formula & functional & remark & density [g/cm³] \\
\hline
a-Ba0.63Zr0.37O1.37 & ML-r2SCAN+rVV10 & a learned potential made the glass & 5.31 \\
a-Hf0.73Zr0.17La0.1O1.95 & ML-r2SCAN+rVV10 & a learned potential made the glass & 8.46 \\
a-Sn0.51Ga0.32In0.17O1.75 & ML-r2SCAN+rVV10 & a learned potential made the glass & 6.32 \\
amorphous silicon-arsenic-tellurium (21 at.% Si, 43 at.% As and 36 at.% Te) & ML-r2SCAN+rVV10 & a learned potential made the glass & 4.60 \\
a-Cr0.14Si0.86 & ML-r2SCAN meta-GGA & a learned potential made the glass & 3.77 \\
a-Zr0.39Hf0.3Mg0.26Ti0.05O1.74 & ML-r2SCAN+rVV10 & a learned potential made the glass & 6.29 \\
Fe0.74Co0.14Ti0.12 metallic glass & ML-r2SCAN meta-GGA & a learned potential made the glass & 7.43 \\
amorphous zirconium phosphorus oxynitride (P/(Zr+P) = 0.19, N/(N+O) = 0.28) & ML-r2SCAN+rVV10 & a learned potential made the glass & 5.05 \\
amorphous Hf55Y25Mg20 oxynitride with 30% N & ML-r2SCAN+rVV10 & a learned potential made the glass & 7.57 \\
a-Si0.54B0.25Al0.21O1.77 & ML-r2SCAN+rVV10 & a learned potential made the glass & 2.20 \\
a-La0.52Ta0.4Ba0.08O1.86 & ML-r2SCAN+rVV10 & a learned potential made the glass & 6.96 \\
Ni0.5Al0.22Cu0.2P0.08 metallic glass & ML-r2SCAN meta-GGA & a learned potential made the glass & 7.21 \\
a-Si0.6B0.26Zr0.14O1.87 & ML-r2SCAN+rVV10 & a learned potential made the glass & 2.52 \\
Sc0.39Co0.31W0.3 metallic glass & ML-r2SCAN meta-GGA & a learned potential made the glass & 8.86 \\
a-In0.49Ta0.28Zn0.13Ga0.1O1.715 & ML-r2SCAN+rVV10 & a learned potential made the glass & 7.10 \\
amorphous titanium yttrium oxynitride (Y/(Ti+Y) = 0.47, N/(N+O) = 0.3) & ML-r2SCAN+rVV10 & a learned potential made the glass & 4.66 \\
amorphous Zn75Sn17Ga8 oxide & ML-r2SCAN+rVV10 & a learned potential made the glass & 5.83 \\
amorphous Ba55La45 oxynitride with 30% N & ML-r2SCAN+rVV10 & a learned potential made the glass & 5.59 \\
amorphous silicon magnesium oxynitride (Mg/(Si+Mg) = 0.35, N/(N+O) = 0.66) & ML-r2SCAN+rVV10 & a learned potential made the glass & 2.92 \\
a-In0.12Se0.71S0.17 & ML-r2SCAN+rVV10 & a learned potential made the glass & 4.27 \\
amorphous Ta47Si36Cu17 oxynitride with 50% N & ML-r2SCAN+rVV10 & a learned potential made the glass & 6.64 \\
amorphous hafnium lanthanum oxynitride (La/(Hf+La) = 0.44, N/(N+O) = 0.67) & ML-r2SCAN+rVV10 & a learned potential made the glass & 8.14 \\
amorphous La73In27 oxide & ML-r2SCAN+rVV10 & a learned potential made the glass & 6.34 \\
a-Ge0.26Te0.36Se0.38 & ML-r2SCAN+rVV10 & a learned potential made the glass & 4.79 \\
amorphous Ir64Mg36 oxide & ML-r2SCAN+rVV10 & a learned potential made the glass & 7.44 \\
amorphous Zn64Hf36 oxide & ML-r2SCAN+rVV10 & a learned potential made the glass & 7.31 \\
a-Sn0.18Ge0.11Se0.58S0.13 & ML-r2SCAN+rVV10 & a learned potential made the glass & 4.41 \\
Co0.83Mo0.07B0.1 metallic glass & ML-r2SCAN meta-GGA & a learned potential made the glass & 8.81 \\
a-Zn0.78W0.22O1.44 & ML-r2SCAN+rVV10 & a learned potential made the glass & 6.04 \\
a-Ga0.93Si0.07O1.53 & ML-r2SCAN+rVV10 & a learned potential made the glass & 4.99 \\
Fe0.47Hf0.3B0.23 metallic glass & ML-r2SCAN meta-GGA & a learned potential made the glass & 10.52 \\
a-Si0.71B0.2Zn0.09O1.81 & ML-r2SCAN+rVV10 & a learned potential made the glass & 2.32 \\